Properties predicted by machine learning for materials that may not exist (not calculations).

formula  space group  functional  remark  result
(111) cubic Mo3FeCo2N surface  No. 227  ML-r²SCAN  -  adsorption energy of O by r2SCAN -1.79 eV
(100) monoclinic Ni6RhGe surface  No. 12  ML-r²SCAN  -  work function 4.75 eV
triclinic CrGe2Ir2O8  No. 1  ML-r2SCAN+U  without LO-TO splitting  top optical phonon 763 cm⁻¹
orthorhombic RbCa2Cl5  No. 71  ML-HSE06  -  predicted band gap 6.14 eV
(001) monoclinic In2O3 surface  No. 12  ML-r²SCAN  -  ionization potential 6.99 eV
rhombohedral RaNi2V2O8  No. 148  ML-r2SCAN+U  -  hole mass 4.1 m_e
In0.6875Al0.3125Sb–In0.1875Al0.6875Ga0.125Sb heterointerface grown on InSb(110)  -  ML-HSE06 + spin-orbit coupling  this method failed a lab check  hole barrier from the first layer into the second 0.04 eV
GaAs0.3125P0.5Sb0.1875/ZnS0.6875Se0.3125 on GaAs(001)  -  ML-HSE06 + spin-orbit coupling  this method failed a lab check  electron barrier from the first layer into the second -0.12 eV
BaNiScCu  R3m  ML-r²SCAN  -  energy of formation -0.10 eV per atom
(012) orthorhombic Sr14Ge11N6 surface  No. 59  ML-r2SCAN+rVV10  -  surface energy 0.92 J/m²
indium phosphide (100) contacted by Pt5Ga3  -  ML-r2SCAN with HSE06 band edges  this method failed a lab check  electron barrier 0.41 eV
monoclinic ScNbPtAu  No. 8  ML-r²SCAN  -  plasma frequency 4.07 eV